Estimates for ideal, clean interfaces

formula & functional & remark & work of separation [J/m²] \\
\hline
YSi (010) with a TiAl (101) overlayer & surrogate r2SCAN+rVV10 & this method has passed no lab check, and failed one on pairs that react & 2 \\
V (110) (Im-3m)/GaN (11-20) (P6_3mc) & surrogate r2SCAN+rVV10 & this method failed a lab check: work of separation & 3.5 \\